{"formula": "ScZrRuPd", "sg": "F-43m", "xc": "ML-r²SCAN", "interband part of Im ε(ω) at a photon energy of 0.75 eV": 41.6}
{"formula": "Al2RhTi4", "sg": "P4/nbm", "xc": "ML-r²SCAN", "interband part of Im ε(ω) at a photon energy of 0.75 eV": 47.3}
{"formula": "CGeSiY4", "sg": "Immm", "xc": "ML-r²SCAN", "interband part of Im ε(ω) at a photon energy of 0.75 eV": 17.2}
{"formula": "Bi2CCa2Y2", "sg": "I4/mmm", "xc": "ML-r²SCAN", "interband part of Im ε(ω) at a photon energy of 0.75 eV": 6.4}